Approximate values: calculated results with some random noise added.

Checked the approximate PBE0 transition level above valence band (+1/0) for the Ga(Al)-Y(Al) associate in alpha-alumina (No. 167) and got about 1.31 eV.
For V(Sb) in gallium antimonide-I (remark: v_Sb(-1) can rearrange into a lower defect; v_Sb(-2) can rearrange into a lower defect; v_Sb can rearrange into a lower defect; at or just beyond a band edge in HSE06), the transition level above valence band (-1/-2) at the approximate DFT (r2SCAN) level of theory is 0.3 eV.
Property: transition level above valence band (+1/0); system: the Ag(Zn)-Sn(Zn) associate in zincite (zinc oxide) (remark: at or just beyond a band edge in HSE06); approximate PBE0 value: about 2.77 eV.
For Mg on Hf's site next to interstitial H in HfO2 (Pca21), the approximate PBE0 transition level above valence band (-1/-3) is 4.83 eV.
With exchange and correlation described by approximate DFT (r2SCAN), the transition level above valence band (+2/+1) for the F(C)-Sc(Si) associate in 4H-silicon carbide (No. 186) is about 1.63 eV.
The short answer is that the approximate hybrid DFT (HSE06) transition level above valence band (+7/+5) for N(O) in ordered Hf0.5Zr0.5O2 (No. 7, alloy in an ordered configuration) (remark: the host may rearrange around N_O(+7); N_O(+7) may not be converged; the host may rearrange around N_O(+5); N_O(+5) may not be converged) is about 0.44 eV.
With approximate PBE0, the transition level above valence band (0/-1) for the Be(Ga)-Mg(Ga) associate in monoclinic gallium oxide is 2.49 eV.
The transition level above valence band (0/-1) obtained with approximate hybrid DFT (HSE06) for S on O's site next to interstitial Li in monoclinic HfO2 (P21/c) (remark: some electrons of S_O–Li_i(0) may be the host's own; some electrons of S_O–Li_i(-1) may be the host's own; a level of S_O–Li_i may be missing) is 4.90 eV.
If approximate hybrid DFT (HSE06) is used for P on In's site next to Zn on In's site in zinc-blende InP (F-43m), the resulting transition level above valence band (0/-1) is about 0.46 eV.
Entry for the Te(Si)-V(Si) associate in diamond cubic silicon: approximate hybrid DFT (HSE06) transition level above valence band (+1/0) = 0.0 eV.
